Neural-network predictions for materials that may not exist (not simulated directly)

| Crystal | Space group | System | Theory | Result |
|---|---|---|---|---|
| KNi2AlO6 | P63/m | (0001) surface | an ML model of the study of adsorption in HSE06+D4 (starting from r2SCAN's structures) | E_ads of OH (HSE06+D4) 2.16 eV |
| BeZn₂O₃ (331̄) | Cc, #9 | - | ML-r²SCAN | r²SCAN adsorption energy of H 0.51 eV |
| Ru₂₁PdFe₃Mn₁₁ (001) | P1, #1 | - | ML-RPBE | E_ad of O using RPBE -0.44 eV |
| Ti₄C₃ (0001) | P3̄, #147 | - | ML-r²SCAN | r²SCAN adsorption energy of H -1.45 eV |
| Sr2PdPt4Ge3 | P-4m2 | (112) surface | ML-BEEF-vdW, on RPBE's structures | ΔE_ads of S* (DFT, BEEF-vdW) -1.25 eV |
| Ag₂TiO₃ (silver titanate) | C2/m, #12 | (311̄)-oriented surface | ML-r²SCAN | r²SCAN adsorption energy of H -0.21 eV |
| Al8SiO14 | C2/m | (100) surface | ML-RPBE | E_ad of O using RPBE 3.13 eV |
| TiNbSe (210) | Pnma, #62 | - | an ML model of the study of adsorption in HSE06+D4 (starting from r2SCAN's structures) | E_ads of H₂O (HSE06+D4) -1.13 eV |